A fitted model's guesses:

- Y2Fe2C in R-3m, (10-11) surface: an ML model of the study of adsorption in HSE06+D4 (starting from r²SCAN's structures) E$_{ads}$ of OH (HSE06+D4) -2.6 eV